Output of a DFT surrogate for real and hypothetical materials (not first-principles results):

formula & theory & remark & work of separation [J/m²] \\
\hline
Im-3m Fe(111) on Pm-3m ScAl3(100) & ML-r2SCAN+rVV10 & this method failed a lab check & 3.62 \\